Estimated by a model fitted to DFT

Pm-3m ScPd3(100) on Pnma LaYO3(100) | estimated r2SCAN+rVV10 (remark: this method failed a lab check: work of separation) | ideal work of separation (W_sep) 1.81 J m-2
I41/amd ScVO4(101) on C2/m MgV2O6(001) | estimated r2SCAN+rVV10 | ideal work of separation (W_sep) 0.97 J m-2
Pm-3m PdCu3(110) on P63/mmc Re(10-11) | estimated r2SCAN+rVV10 | ideal work of separation (W_sep) 4.19 J m-2
RuAl(110) deposited on LaInO3(010) (orthorhombic perovskite structure) | estimated r2SCAN+rVV10 (remark: this method failed a lab check: a work of adhesion's change between two substrates) | separation work 2.55 J m-2
P4/nmm TaMoN(001) on P6/mmm AlB2(0001) | estimated r2SCAN+rVV10 | ideal work of separation (W_sep) 2.09 J m-2
Fm-3m PbF2(110) on P4mm BaTiO3(110) | estimated r2SCAN+rVV10 | ideal work of separation (W_sep) 0.86 J m-2
Fm-3m Rb2Se(111) on R-3m Ba3V2O8(0001) | estimated r2SCAN+rVV10 | ideal work of separation (W_sep) 0.79 J m-2
Pbcn W2C(111) on Cmcm NiB(111) | estimated r2SCAN+rVV10 | ideal work of separation (W_sep) 4.07 J m-2
Cmcm ScSi(111) on Cmcm InVO4(010) | estimated r2SCAN+rVV10 (remark: this method failed a lab check: work of separation) | ideal work of separation (W_sep) 1.76 J m-2
Rh(111) deposited on BN(110) (zinc blende structure) | estimated r2SCAN+rVV10 (remark: this method failed its lab check) | separation work 2.09 J m-2
Pm-3m MgAg(110) on P2/c ZnWO4(110) | estimated r2SCAN+rVV10 (remark: this method failed a lab check: work of separation) | ideal work of separation (W_sep) 1.51 J m-2
Fm-3m VN(100) on P6/mmm YSi2(10-10) | estimated r2SCAN+rVV10 | ideal work of separation (W_sep) 1.52 J m-2
Pmmn Cu3Sn(001) on P-3m1 PdTe2(0001) | estimated r2SCAN+rVV10 | ideal work of separation (W_sep) 0.9 J m-2
P-62m TaN(10-10) on Cmc21 BaZnF4(110) | estimated r2SCAN+rVV10 (remark: this method failed a lab check: work of separation) | ideal work of separation (W_sep) 1.92 J m-2
Fm-3m Pt(111) on R-3c FeBO3(10-14) | estimated r2SCAN+rVV10 (remark: this method failed a lab check: work of separation) | ideal work of separation (W_sep) 1.08 J m-2
C2/m Ni3Sn4(001) on R-3m Ba2NF(10-14) | estimated r2SCAN+rVV10 (remark: this method failed a lab check: work of separation) | ideal work of separation (W_sep) 1.12 J m-2